Neither calculated nor measured, every value below is a machine-learned model's estimate of what the named method would find. Some random noise has been added.

We consider a Cr atom occupying an In lattice site adjacent to Hf at an interstitial site in bixbyite In₂O₃ (Ia-3), for which the ML-HSE06 hybrid DFT complex binding energy (energy released on pairing) for neutral pair from neutral constituents is 1.1 eV.
According to ML-HSE06 hybrid DFT, the pair binding energy (neutral pair from neutral constituents, positive if bound) for a defect pair of a Pd dopant on an Al site and an Al interstitial in rhombohedral LAO (R-3c) equals about 5.51 eV.
ML-HSE06 hybrid DFT complex binding energy for neutral defects (energy cost of separating the pair) for Pt on the Ga site next to the Zn interstitial in cubic gallium arsenide: 1.6 eV.
Based on ML-HSE06 hybrid DFT, the binding energy (positive if they attract) (between neutral defects) for Sn on Si's site next to interstitial Hf in α-quartz SiO2 (P3221) is estimated at about 4.5 eV.
The ML-HSE06 hybrid DFT value of the pair binding energy for neutral pair from neutral constituents (energy cost of separating the pair) for Cl on O's site next to Co on Al's site in α-Al2O3 (R-3c) is 2.0 eV.
Turning to N at an interstitial site complexed with Sc substituting for Zr in baddeleyite (ZrO₂), the ML-HSE06 hybrid DFT Eb for neutral pair from neutral constituents (energy cost of separating the pair) amounts to about 1.3 eV.
System: WS2 monolayer with one Cu atom adsorbed on the sheet sitting right next to a single Fe adatom; functional: ML-HSE06 hybrid DFT; pairing energy (isolated neutral defects minus neutral pair, positive if bound): 1.5 eV.
The ML-HSE06 hybrid DFT functional places the complex binding energy (positive = bound) for neutral pair from neutral constituents for a carbon–sodium defect pair (C_O–Na_La) in rhombohedral lanthanum aluminate at 1.01 eV.
For Zr_i–N_O in alpha-quartz SiO2, the pair binding energy for neutral defects (positive = bound) expected from ML-HSE06 hybrid DFT is about 6.4 eV.
